Estimates for ideal, clean interfaces

yttrium tetraboride (100) on top of ZrRu(111); estimated r2SCAN+rVV10; W$_{sep}$: 3.42 J/m2
Nb$_4$O$_5$(201) on top of ruthenium diantimonide (010); estimated r2SCAN+rVV10 (remark: this method failed a lab check: work of separation); W$_{sep}$: 1.69 J/m2
disilicon dinitride oxide (100) on top of SrMg$_2$Bi$_2$(0001); estimated r2SCAN+rVV10; W$_{sep}$: 1.77 J/m2
ditantalum nitride (10$\bar{1}$0) on top of sodium iodide (100); estimated r2SCAN+rVV10 (remark: this method failed a lab check: work of separation); W$_{sep}$: 0.72 J/m2
zinc rhodium oxide (111) on top of rubidium tetrafluoroaluminate (100); estimated r2SCAN+rVV10; W$_{sep}$: 1.02 J/m2
P4/mmm MnAl(001) on P3121 GeO2(10-10); estimated r2SCAN+rVV10 (remark: this method failed a lab check: work of separation); W$_{sep}$: 2.98 J/m2
zirconium monotelluride (10$\bar{1}$1) on top of Zr$_2$InN(10$\bar{1}$0); estimated r2SCAN+rVV10; W$_{sep}$: 1.34 J/m2
Cu$_3$Al(001) on top of gold(100); estimated r2SCAN+rVV10; W$_{sep}$: 2.72 J/m2